Approximate values from a learned model for real and hypothetical materials.

At the ML-r2SCAN level, TlAgZnGeS4 in I-4 shows an ion-clamped dielectric constant (r²SCAN) of 6.85.
At the ML-r²SCAN+U level, Fe$_{5}$Nb$_{2}$O$_{12}$Tb in P2/c shows an optical dielectric constant of 5.74.
According to ML-r²SCAN+U and HSE06, Ba$_{2}$F$_{7}$Mn in P2$_{1}$ has an optical dielectric constant of 2.38.
According to ML-HSE06, K3Li6Mn9Ni2RuO24 in P-1 has an optical dielectric constant of 4.64.